{"compound": "rhombohedral Fr4MnCl6(11-20) surface", "space_group": "R-3c", "method": "ML-r2SCAN+U+rVV10", "VBM depth below vacuum [eV]": 5.0}
{"compound": "monoclinic ZrSn3O8(001) surface", "space_group": "P2/m", "method": "ML-r²SCAN", "VBM depth below vacuum [eV]": 7.6}
{"compound": "monoclinic ScRh(SbO4)2(112) surface", "space_group": "C2/m", "method": "ML-r²SCAN", "VBM depth below vacuum [eV]": 6.2}
{"compound": "monoclinic KBa3BiTe2(010) surface", "space_group": "Cc", "method": "ML-r2SCAN+rVV10", "VBM depth below vacuum [eV]": 3.5}
{"compound": "orthorhombic ZnGeAsSb(012) surface", "space_group": "I212121", "method": "ML-r²SCAN", "VBM depth below vacuum [eV]": 4.8}
{"compound": "Sr3TeSe2", "space_group": "Immm", "system": "(010) surface", "method": "ML-r2SCAN+rVV10", "VBM depth below vacuum [eV]": 4.6}
{"compound": "hexagonal Ca2PtO4(11-21) surface", "space_group": "P-62m", "method": "ML-GGA-PBEsol", "VBM depth below vacuum [eV]": 4.2}
{"compound": "monoclinic BaGe3Te2S2(210) surface", "space_group": "C2", "method": "ML-r2SCAN+rVV10", "VBM depth below vacuum [eV]": 4.8}
{"compound": "Ca16IrSi7O32", "space_group": "Cm", "system": "(10-1) surface", "method": "ML-r²SCAN", "VBM depth below vacuum [eV]": 3.8}
{"compound": "orthorhombic RaBa(O2)2(101) surface", "space_group": "Pnma", "method": "ML-r2SCAN+rVV10", "VBM depth below vacuum [eV]": 3.4}
{"compound": "orthorhombic barium zincate (BaZnO2)", "space_group": "Pnma", "system": "(201) surface plane", "method": "ML-r²SCAN", "VBM depth below vacuum [eV]": 4.0}
{"compound": "CsAgBaBr4", "space_group": "P21/m", "system": "(001) surface", "method": "ML-r2SCAN+rVV10", "VBM depth below vacuum [eV]": 5.4}
{"compound": "orthorhombic Be2CON2(001) surface", "space_group": "Pnma", "method": "ML-r2SCAN+rVV10", "VBM depth below vacuum [eV]": 6.3}
{"compound": "monoclinic LiBeLaO3(010) surface", "space_group": "P21/c", "method": "ML-r²SCAN", "VBM depth below vacuum [eV]": 5.3}
{"compound": "tetragonal Li2SrSiS4(100) surface", "space_group": "I-42m", "method": "ML-r²SCAN", "VBM depth below vacuum [eV]": 6.6}
{"compound": "rhombohedral ScPO3(0001) surface", "space_group": "R-3", "method": "ML-r2SCAN+rVV10", "VBM depth below vacuum [eV]": 6.1}